At the ML-r²SCAN shifted to the HSE06 gap+SOC level, Bi(N3)3 (R-3) shows a zero-frequency electronic refractive index of 2.21.
According to ML-r²SCAN+rVV10 shifted to the HSE06 gap, Y2Te3 (Fddd) has a zero-frequency electronic refractive index of 2.88.
At the ML-r²SCAN+U shifted to the HSE06 gap level, CsMnAsS3F3 (P21/c) shows a zero-frequency electronic refractive index of 1.99.
According to ML-r²SCAN shifted to the HSE06 gap, La2ZnTiO6 (R-3) has a zero-frequency electronic refractive index of 2.16.
According to ML-r²SCAN+rVV10 shifted to the HSE06 gap, GdAsS4 (P21/c) has a zero-frequency electronic refractive index of 2.45.
At the ML-r²SCAN shifted to the HSE06 gap level, Rb4CsPu3O12 (Im-3m) shows a zero-frequency electronic refractive index of 2.19.
At the ML-r²SCAN shifted to the HSE06 gap level, Cu4MoO5 (Amm2) shows a zero-frequency electronic refractive index of 2.58.
According to ML-r²SCAN+rVV10 shifted to the HSE06 gap, C14H14CuN2O6 (P-1) has a zero-frequency electronic refractive index of 1.71.